Estimates for ideal, clean interfaces

When Fm-3m Cu(111) on Fm-3m Th(110) is calculated with ML-r²SCAN+rVV10, the interfacial work of separation is 2.67 J/m2.
We ran ML-r²SCAN+rVV10 on a film of Cu15Si4(100) on InI(010) (remark: this method failed a lab check: work of separation) and found that its interfacial work of separation is 0.99 J/m2.
When a film of PtTe2(0001) on Ge4As2Te7(0001) is calculated with ML-r²SCAN+rVV10 (remark: this method failed a lab check: work of separation), the interfacial work of separation is 0.43 J/m2.
When a film of Zn(0001) on K(111) is calculated with ML-r²SCAN+rVV10, the interfacial work of separation is 0.73 J/m2.
When a film of YB6(111) on NbSe2(0001) is calculated with ML-r²SCAN+rVV10, the interfacial work of separation is 0.91 J/m2.
We ran ML-r²SCAN+rVV10 on a film of ZrRu(100) on WSi2(101) and found that its interfacial work of separation is 5 J/m2.
When a film of Ti3B4(001) on HfRu(100) is calculated with ML-r²SCAN+rVV10, the interfacial work of separation is 4.25 J/m2.
When P42/mnm MoO2(101) on P3121 GaPO4(10-10) is calculated with ML-r²SCAN+rVV10 (remark: this method failed a lab check: work of separation), the interfacial work of separation is 1.27 J/m2.
When a film of InBi(001) on Na2PtO2(001) is calculated with ML-r²SCAN+rVV10 (remark: this method failed a lab check: work of separation), the interfacial work of separation is 0.41 J/m2.
When Zn(0001) on top of Li-terminated γ-LiAlO2-structured LiAlO2(101) is calculated with ML-r²SCAN+rVV10 (remark: this method failed a lab check: a work of adhesion's change between two substrates), the interfacial work of separation is 0.6 J/m2.
When a film of ZrB12(111) on HfB2(0001) is calculated with ML-r²SCAN+rVV10, the interfacial work of separation is 8.43 J/m2.
We ran ML-r²SCAN+rVV10 on P42/mnm V8N(110) on Pbcn FeAl3Si2(001) and found that its interfacial work of separation is 4.45 J/m2.